Learned estimates of DFT results for real and hypothetical materials:

We ran ML-r2SCAN+rVV10 on a Bi(0001) coating on LiGaO2(010) (remark: this method failed a lab check) and found that its interface separation energy is 0.40 J m-2.